Surrogate-model predictions

surrogate HSE06 run on cubic diamond (C), nearest-neighbor pair of a Na atom at an interstitial site and a Cu atom at an interstitial site finished: binding energy (positive if they attract) (Cu_i(0) + Na_i(+1) → Cu_i–Na_i(+1)) = 0.77 eV
ML-HSE06 run on α-Al2O3, single Ga atom replacing Al in the first coordination shell of Fe at a site normally held by Al finished: equilibrium binding energy at the conduction band's bottom = -0.99 eV
ML-estimated HSE06 run on α-quartz GeO2 (P3121), nearest-neighbor pair of Na substituting for Ge and substitutional In on the Ge sublattice finished: association energy for In_Ge(-1) + Na_Ge(+1) → In_Ge–Na_Ge(0) = 1.7 eV
ML-estimated HSE06 run on InGaZnO4 (P2/m), Si_In-Te_O pair, an ordered alloy finished: binding energy of the neutral pair = 0.51 eV
estimated HSE06 run on rutile TiO2, nearest-neighbour configuration of the Mn-on-Ti substitution and In occupying one Ti site finished: binding energy for E_F pinned at the host's own trapped hole's level = 0.1 eV
ML-estimated HSE06 run on beta-Si3N4, Sc at a Si site paired with an O atom at an interstitial site finished: binding energy (positive if they attract) (Sc_Si(0) + O_i(+1) → Sc_Si–O_i(+1)) = 1.3 eV
surrogate HSE06 run on α-GaN, Fe at a site normally held by Ga immediately neighbouring Sr on the Ga sublattice finished: fixed-charge binding energy (q = -1) = 0.12 eV
estimated HSE06 run on monoclinic HfO2 (P21/c), V_O defect as a nearest neighbour of one Co atom in an interstitial position finished: binding energy associated with v_O(-1) + Co_i(-1) → v_O–Co_i(-2) = 1.24 eV
ML-estimated HSE06 run on α-quartz SiO2 (P3221), Na substituting for Si paired with a Li interstitial finished: binding energy evaluated at mid-gap = 3.32 eV
surrogate HSE06 run on wurtzite BeO, Lu on the Be sublattice with the F interstitial as its nearest neighbour finished: E_B (neutral) = 7.82 eV
estimated HSE06 run on 4H-SiC, germanium substituting for silicon paired with a scandium atom occupying a carbon site finished: reaction energy gain for Ge_Si(0) + Sc_C(+2) → Ge_Si–Sc_C(+2) = 0.26 eV
surrogate HSE06 run on 2H-MoS2 (P63/mmc), K_Mo-N_S pair finished: energy gain upon K_Mo(0) + N_S(0) → K_Mo–N_S(0) = 1.33 eV